# Machine-learning estimates for known or invented materials

ML-r²SCAN+rVV10 gives Ca(OH)Cl·4H2O (P-1) (remark: without LO-TO splitting) a highest optical phonon frequency at Γ of 3775 1/cm.
ML-r²SCAN gives Zr3Al2O (P4132) a bulk modulus K of 143 GPa.
ML-r²SCAN+rVV10 gives BaMg3S4 (P3121) a G of 25.0 GPa.
ML-r²SCAN predicts that the (100) surface of Ir5BeSi2 (I4/mcm) has a work function φ of 4.91 eV.
an ML model of a learned potential predicts that Si0.38Se0.62 glass has a density (d) of 3.01 g cm⁻³.
ML-HSE06 gives Rb10InCl3O2F6 (P3) an estimated Eg of 3.14 eV.
ML-r²SCAN predicts that MgMo3S3 (P63/m) has a G of 34.4 GPa.
ML-r²SCAN predicts that silicon aluminum oxynitride glass (Al/(Si+Al) = 0.08, N/(N+O) = 0.05) (remark: a learned potential made the glass) has an estimated energy gap including band tails of 4.60 eV.
ML-r²SCAN gives NaMnI3 (C2/m) a G of 5.7 GPa.
ML-r²SCAN with HSE06 band edges predicts that a P_N center in C8H15NO6 (P1) (in the growth that favours it most) (remark: further charges may be stable) has a formation energy for EF in the middle of the band gap of 3.81 eV.
ML-r²SCAN predicts that Ca6AlY2 (Immm) has a plasma energy of 1.59 eV.
ML-r²SCAN+rVV10 with HSE06 band edges gives the Na2S(110)/cubic CdS(111)B heterojunction, fit 2 a VBM of Na2S relative to CdS of -0.08 eV.
ML-r²SCAN predicts that the (0001) surface of W6Al7 (R-3m) has a r²SCAN adsorption energy of H2O of -0.76 eV.
ML-r²SCAN+rVV10 predicts that SrMg2As2(0001) on ZrSi2(021) (remark: this method failed a lab check) has a work of separation of 1.07 J m⁻².
ML-r²SCAN gives Sr2NiZr (Cmm2) a G of 12.0 GPa.
ML-r²SCAN+rVV10 gives the (111) Y2AlSb surface (Amm2) a surface energy of 1.09 J m⁻².
ML-r²SCAN+rVV10 gives V(110) on LiGaO2(010) (β-NaFeO2 structure) (remark: this method failed a lab check) a work of separation of 2.72 J m⁻².
ML-r²SCAN+rVV10 with HSE06 band edges predicts that P63mc InN(11-20) on Fm-3m Rb2PtCl6(110) has a VBM of InN relative to Rb2PtCl6 of 1.78 eV.
ML-HSE06 predicts that Ce replacing Bi in Mg6BiSbP2 (C2/m, #12) (remark: further charges may be stable) has a (0/+) thermodynamic transition level above the valence band edge of 0.63 eV.
ML-r²SCAN gives the (110) Ag2AuAsS4 surface (I-4) a surface energy of 0.27 J m⁻².
ML-r²SCAN+rVV10 predicts that monoclinic ZrO2(110) on NaN3(01-12) (remark: this method failed a lab check) has a work of separation of 0.82 J m⁻².
ML-r²SCAN+rVV10 predicts that Cs2CuCrS4 (C2/c) has an estimated Eg of 0.20 eV.
ML-r²SCAN+rVV10 with HSE06 band edges predicts that the cubic CuI(110)/SnO2(100) heterojunction has a VBM of CuI relative to SnO2 of 2.88 eV.
ML-r²SCAN+rVV10 with HSE06 band edges gives the CaS(100)/PrSF(001) heterojunction (remark: 4f levels left out) a VBM of CaS relative to PrSF of 0.37 eV.
ML-r²SCAN gives a neutral Vac_S center in RhNS (P213) (S-rich) an energy of formation of 3.56 eV.
ML-r²SCAN predicts that AlAg2Sb8Ir (P4/mmm) has an estimated Eg of 0.00 eV.
ML-r²SCAN+U predicts that CrMo5(PO4)6 (P1) has a conduction-band effective mass of 17.3 m₀.
ML-r²SCAN predicts that InAl3S4 (P2/m) has an E_form of -0.96 eV per atom.
ML-r²SCAN+rVV10 with HSE06 band edges gives a Ge_As center in In2AsP (P-4m2) (remark: further charges may be stable) a (-/0) thermodynamic transition level above the valence band edge of 0.12 eV.
ML-r²SCAN predicts that MgCu2Zn6 (C2/m) has an E_form of -0.04 eV per atom.
an ML model of a learned potential gives In0.16Ge0.3Te0.38Se0.16 glass a density (d) of 5.33 g cm⁻³.
ML-r²SCAN+rVV10 with HSE06 band edges predicts that P41212 Ti5Si4(001) on Pnma GdAlO3(100) (remark: this method failed a lab check; 4f levels left out) has an n-type SBH of 2.49 eV.